# Neural-network predictions for possibly hypothetical materials

crystal & method & remark & result \\
\hline
a-Te$_{0.9}$Sr$_{0.1}$O$_{1.9}$ & ML-hybrid DFT (HSE06) & a learned potential made the glass & predicted E$_g$ (with band tails) 3.33 eV \\
a-Ta$_{0.64}$Mg$_{0.19}$Si$_{0.17}$O$_{2.13}$ & ML-DFT (r2SCAN) & a learned potential made the glass & predicted E$_g$ (with band tails) 3.73 eV \\
a-Si$_{0.42}$La$_{0.39}$Al$_{0.19}$O$_{1.71}$ & ML-hybrid DFT (HSE06) & a learned potential made the glass & predicted E$_g$ (with band tails) 5.68 eV \\
a-SiMgO$_x$N$_y$ (Si:Mg = 79:21, O:N = 91:9) & ML-DFT (r2SCAN) & a learned potential made the glass & predicted E$_g$ (with band tails) 3.93 eV \\
a-Al$_{0.14}$Ga$_{0.04}$Ge$_{0.07}$Se$_{0.75}$ & ML-r2SCAN+D3 & a learned potential made the glass & predicted gap without tail states 1.56 eV \\
amorphous Si76Ti24 oxide & ML-DFT (r2SCAN) & a learned potential made the glass & predicted E$_g$ (with band tails) 3.68 eV \\
a-Ti$_{0.36}$Si$_{0.33}$Ta$_{0.31}$O$_{2.155}$ & ML-DFT (r2SCAN) & a learned potential made the glass & predicted E$_g$ (with band tails) 3.26 eV \\
a-Ge$_{0.13}$As$_{0.33}$Te$_{0.08}$Se$_{0.46}$ & ML-hybrid DFT (HSE06) & a learned potential made the glass & predicted gap without tail states 2.02 eV \\